Formula	Functional	Remark	Result
cubic GaAs(110) deposited on rhombohedral RbTmO2(10-14)	ML-r2SCAN+rVV10 with HSE06 band edges	4f levels left out	VBO (GaAs relative to RbTmO2) 1.77 eV
cubic BeS(110) deposited on hexagonal MoTe2(0001)	ML-r2SCAN+rVV10 with HSE06 band edges	-	VBO (BeS relative to MoTe2) -1.99 eV
tetragonal BaMoO4(101) deposited on cubic Cu3VS4(100)	ML-r2SCAN+rVV10 with HSE06 band edges	-	VBO (BaMoO4 relative to Cu3VS4) -2.26 eV
cubic BeS(110) deposited on orthorhombic Gd3NbO7(010)	ML-r2SCAN+rVV10 with HSE06 band edges	4f levels left out	VBO (BeS relative to Gd3NbO7) 0.23 eV
rhombohedral CuRhO2(01-12) deposited on cubic BaSnO3(100)	ML-r2SCAN+rVV10 with HSE06 band edges	-	VBO (CuRhO2 relative to BaSnO3) 1.59 eV
cubic ZnS(110) deposited on orthorhombic BaSiO3(001), fit 2	ML-r2SCAN+rVV10 with HSE06 band edges	-	VBO (ZnS relative to BaSiO3) 1.74 eV
orthorhombic LaYO3(100) deposited on tetragonal AgAlSe2(110)	ML-r2SCAN+rVV10 with HSE06 band edges	-	VBO (LaYO3 relative to AgAlSe2) -1.67 eV
hexagonal MoS2(0001) deposited on hexagonal InN(11-20)	ML-r2SCAN+rVV10 with HSE06 band edges	-	VBO (MoS2 relative to InN) -0.01 eV
Fm-3m SrF2(110) on F-43m BeTe(110)	ML-r2SCAN+rVV10 with HSE06 band edges	-	VBO (SrF2 relative to BeTe) -5.73 eV
Pnma YF3(010) on P63mc ZnS(10-10) [4H polytype]	ML-r2SCAN+rVV10 with HSE06 band edges	-	VBO (YF3 relative to ZnS) -4.53 eV
tetragonal Ga2Te5(100) deposited on spinel ZnCr2O4(100)	ML-r2SCAN+rVV10 with HSE06 band edges	-	VBO (Ga2Te5 relative to ZnCr2O4) 1.79 eV
R-3m KLaO2(10-14) on 4H SiC(11-20)	ML-r2SCAN+rVV10 with HSE06 band edges	-	VBO (KLaO2 relative to SiC) -2.61 eV